Learned estimates of DFT results for materials that may not exist (not first-principles results):

tetragonal tin dioxide (100) with a tetragonal Rb2CaH4(001) overlayer by ML-r2SCAN+rVV10 (remark: this method failed a lab check) -> W_sep 0.4 J/m²
orthorhombic As2SO6(001) with a cubic gallium antimonide (110) overlayer by ML-r2SCAN+rVV10 (remark: this method failed a lab check) -> W_sep 0.2 J/m²
orthorhombic tetraindium triselenide (010) with a tetragonal silver gallium sulfide (101) overlayer by ML-r2SCAN+rVV10 (remark: this method failed a lab check) -> W_sep 0.5 J/m²
orthorhombic lanthanum ferrite (100) with a cubic argon(110) overlayer by ML-r2SCAN+rVV10 (remark: this method failed a lab check) -> W_sep 0.2 J/m²
monoclinic lanthanum disilicate (011) with an orthorhombic La2TiO5(001) overlayer by ML-r2SCAN+rVV10 (remark: this method failed a lab check) -> W_sep 1.6 J/m²
Pnma LaBO3(101) on R3c ZnSnO3(11-20) by ML-r2SCAN+rVV10 (remark: this method failed a lab check) -> W_sep 1.4 J/m²
P4/mmm FePt(001) on Pm-3m VIr3(100), fit 3 by ML-r2SCAN+rVV10 (remark: this method failed a lab check) -> W_sep 6.0 J/m²
rhombohedral nickel(II) sulfide (11-20) with a 3C-Ag(110) overlayer by ML-r2SCAN+rVV10 (remark: this method failed a lab check) -> W_sep 1.5 J/m²
P42/mnm IrO2(110) on Fd-3m Si(100) by ML-r2SCAN+rVV10 (remark: this method failed a lab check) -> W_sep 3.5 J/m²
Pnnm Zr2Se(010) on I4/mmm KAgO(110) by ML-r2SCAN+rVV10 (remark: this method failed a lab check) -> W_sep 2.4 J/m²
anosovite-type tantalum(V) nitride (110) with a cubic strontium fluoride (110) overlayer by ML-r2SCAN+rVV10 (remark: this method failed a lab check) -> W_sep 1.0 J/m²
zircon-type yttrium orthovanadate (110) with a hexagonal molybdenum ditelluride (0001) overlayer by ML-r2SCAN+rVV10 (remark: this method failed a lab check) -> W_sep 0.3 J/m²
R-3m KNdS2(0001) on Cmcm BaPd(010) by ML-r2SCAN+rVV10 (remark: this method failed a lab check) -> W_sep 0.6 J/m²
orthorhombic niobium monoboride (010) with a cubic cesium bromide (100) overlayer by ML-r2SCAN+rVV10 (remark: this method failed a lab check) -> W_sep 0.8 J/m²
cubic indium arsenide (110) with a bixbyite lutetium oxide (110) overlayer by ML-r2SCAN+rVV10 (remark: this method failed a lab check) -> W_sep 0.6 J/m²
L12-ordered CuAu3(110) with an orthorhombic Nb5B6(010) overlayer by ML-r2SCAN+rVV10 (remark: this method failed a lab check) -> W_sep 4.0 J/m²